These calculated values have been blurred a little, so none is exact

{"compound": "zinc-blende InP", "space_group": "F-43m", "system": "Mg on In's site next to O on P's site", "method": "approximate HSE", "complex binding energy for neutral defects (positive if bound) [eV]": 2.05}
{"compound": "monoclinic HfO2", "system": "defect pair of Ba at the Hf position and F at the O position", "method": "approximate HSE", "remark": "the host may rearrange around Ba_Hf–F_O(+1)", "transition level ε(+/−) measured from the VBM [eV]": 1.01}
{"compound": "SiO2", "space_group": "P3221, trigonal", "system": "migration of the S interstitial, α-quartz, charge state 0", "method": "approximate r²SCAN", "migration barrier along [0 0 1] [eV]": 1.54}
{"compound": "aluminum nitride AlN", "system": "defect pair of S at the N position and a N vacancy", "method": "approximate HSE", "complex binding energy for S_{N}^0 + V_{N}^2- -> (S_{N}–V_{N})^2- (positive if bound) [eV]": 1.89}